Surrogate-model predictions

ML-estimated r²SCAN+rVV10 gives orthorhombic SrHfO3 (001) covered by orthorhombic BiInO3 (010) a work of separation of 2.61 J/m². ML-estimated r²SCAN+rVV10 gives tetragonal TiAl (101) covered by cubic Cu3Au (100) a work of separation of 3.64 J/m². ML-estimated r²SCAN+rVV10 predicts that hexagonal TiB2 (0001) covered by tetragonal HfH2 (101) has a work of separation of 4.03 J/m². ML-estimated r²SCAN+rVV10 gives Re(0001) on TiO2-ended BaTiO3(001) (cubic perovskite structure) (remark: this method failed a lab check: a work of adhesion's change between two substrates) a work of separation of 2.15 J/m². ML-estimated r²SCAN+rVV10 gives C2/m Nb2Se(001) on R-3m RbSmO2(10-11) (remark: this method failed a lab check: work of separation) a work of separation of 0.77 J/m². ML-estimated r²SCAN+rVV10 predicts that cubic Ge (111) covered by fcc Ni (110) (remark: this method failed a lab check: work of separation) has a work of separation of 3.35 J/m². ML-estimated r²SCAN+rVV10 predicts that orthorhombic InGaN2 (010) [wurtzite (10-10)] covered by monoclinic Pt3Si (11-1) (remark: this method failed a lab check: work of separation) has a work of separation of 2.81 J/m². ML-estimated r²SCAN+rVV10 predicts that anti-ThCr2Si2-type Gd2BiO2 (001) covered by orthorhombic Ru5Si3 (010) has a work of separation of 3.25 J/m². ML-estimated r²SCAN+rVV10 predicts that I4/m Nb4N5(001) on P4/nmm InBi(001) has a work of separation of 0.83 J/m². ML-estimated r²SCAN+rVV10 gives monoclinic La2Si2O7 (001) covered by D03 LaMg3 (111) (remark: this method failed a lab check: work of separation) a work of separation of 1.61 J/m². ML-estimated r²SCAN+rVV10 predicts that orthorhombic CoB (001) covered by cubic LaB6 (111) has a work of separation of 3.35 J/m². ML-estimated r²SCAN+rVV10 predicts that Fm-3m DyH2(111) on R-3m Sr3V2O8(0001) (remark: this method failed a lab check: work of separation) has a work of separation of 0.63 J/m².